Crystal  Symmetry  Case  Theory  Remark  Result
junction between In0.75Al0.125Ga0.125P and GaAs grown on Si0.625Ge0.375(001)  -  -  ML-HSE06 + spin-orbit coupling  this method failed a lab check  valence-band offset (In0.75Al0.125Ga0.125P minus GaAs) -0.43 eV
Cr2SnC  P63/mmc  (10-12) surface  ML-DFT-PBEsol  -  work function 4.12 eV
interface between YGa and ZnSe (110)  -  -  ML-r2SCAN with HSE06 band edges  this method failed a lab check  electron Schottky barrier 0.35 eV
monoclinic CaBeZnP2O8  P2_1/c  -  ML-DFT-r2SCAN  -  static dielectric constant κ 7.2